Machine-learning estimates, not calculations

| crystal | functional | remark | work of separation [J/m²] |
|---|---|---|---|
| P63mc ZnO(11-20) on Pnma SrSnO3(001) | surrogate r²SCAN+rVV10 | - | 1.4 |
| cubic ZrRh3(110) with an orthorhombic RuB2(100) overlayer | surrogate r²SCAN+rVV10 | - | 4.9 |
| orthorhombic CaTiO3(100) with a D022 NbGa3(001) overlayer | surrogate r²SCAN+rVV10 | this method failed a lab check: work of separation | 1 |
| hexagonal WS2(0001) with a tetragonal Ga2AsP(001) [zincblende (100)] overlayer | surrogate r²SCAN+rVV10 | - | 0.3 |
| monoclinic BeP2(110) with a cubic Laves phase HfMo2(100) overlayer | surrogate r²SCAN+rVV10 | this method failed a lab check: work of separation | 3.6 |
| cubic InSb(110) with a cubic MgSe(100) overlayer | surrogate r²SCAN+rVV10 | - | 0.2 |
| Ga(010)/Nb-terminated NbB2(0001) (aluminium diboride structure) | surrogate r²SCAN+rVV10 | this method has passed no lab check, and failed one on pairs that react | 3.9 |
| zircon-type YVO4(100) with a cubic SrF2(111) overlayer | surrogate r²SCAN+rVV10 | - | 0.9 |
| R-3m B6O(0001) on Fm-3m Na2S(111) | surrogate r²SCAN+rVV10 | - | 0.4 |
| rhombohedral LiCoO2(10-14) with a trigonal SrMg2Sb2(10-11) overlayer | surrogate r²SCAN+rVV10 | - | 0.8 |
| α-MoGe2(001) with a hexagonal Hf(10-11) overlayer | surrogate r²SCAN+rVV10 | - | 4.2 |
| Pm-3m TbHg(100) on Fm-3m Al(110) | surrogate r²SCAN+rVV10 | - | 2.5 |